{"formula": "SrRuO3", "sg": "P63/mmc", "case": "Sr and Ru on each other's sites, charge: 0", "xc": "ML-r²SCAN", "energy cost of swapping two nearby atoms [eV]": 5.2}
{"formula": "Ti3Ni4P4", "sg": "Pm", "xc": "ML-r²SCAN", "room-temperature resistivity [uOhm cm]": 82}
{"formula": "monoclinic lanthanum bismuth sulfide (LaBi3S6)", "sg": "P2_1/m, monoclinic", "case": "(001) facet", "xc": "ML-r²SCAN", "ionization potential [eV]": 5.9}
{"formula": "tetragonal BaAu2Cd2 intermetallic", "sg": "P4/nmm, tetragonal", "xc": "ML-HSE", "predicted E_gap [eV]": 0.0}
{"formula": "crystalline Ru3Al/a-ZrO2, with 7 interfacial O atoms per nm²", "xc": "ML-r²SCAN", "remark": "a learned potential made the glass; this method failed a lab check", "effective work function (EWF) [eV]": 4.8}
{"formula": "a-Si0.67Y0.33O1.18N0.437", "xc": "an ML model of a learned potential", "dens. [g/cc]": 3.5}
{"formula": "Tl2Ca2Te3", "sg": "R-3m", "case": "Ca migration by the interstitial mechanism, charge: 1, path: the easiest", "xc": "ML-r2SCAN on a learned potential's paths", "migration energy ΔE_m [eV]": 0.8}
{"formula": "amorphous Hf75Sc20Mg5 oxide", "xc": "ML-r2SCAN+rVV10", "remark": "a learned potential made the glass", "ΔE_form [eV per atom]": -3.7}
{"formula": "ZnCo3(P2O7)2", "sg": "P21/c", "xc": "ML-r²SCAN", "remark": "without LO-TO splitting", "highest phonon wavenumber at q = 0 (without LO–TO splitting) [cm⁻¹]": 1212}
{"formula": "hexagonal HoCu3Ru2 intermetallic", "sg": "P6/mmm, hexagonal", "xc": "ML-r²SCAN", "formation energy per atom [eV per atom]": -0.1}
{"formula": "LaCuOTe", "sg": "P4/nmm", "case": "(103) surface", "xc": "ML-r²SCAN", "γ_surf [J m-2]": 0.6}
{"formula": "interface between Pd(111) and wurtzite-type GaN(11−20)", "xc": "ML-r2SCAN+rVV10 with HSE06 band edges", "Schottky barrier height for electrons [eV]": 1.6}
{"formula": "Rb3HfTiF11", "sg": "P21", "xc": "ML-r²SCAN", "average electron effective mass [m₀]": 48}
{"formula": "orthorhombic Er2PtAu3 intermetallic", "sg": "Pmm2, orthorhombic", "xc": "ML-r²SCAN", "plasma frequency ω_p [eV]": 5.0}
{"formula": "NiSi2(110)–1L-α-In2Se3 (tetrahedral In down) interface", "xc": "ML-r2SCAN+rVV10 with HSE06 band edges", "remark": "this method failed a lab check", "Schottky barrier height for electrons [eV]": 0.6}
{"formula": "cubic Y4AuGa12 intermetallic", "sg": "Im-3m, cubic", "xc": "ML-r²SCAN", "formation energy per atom [eV per atom]": -0.6}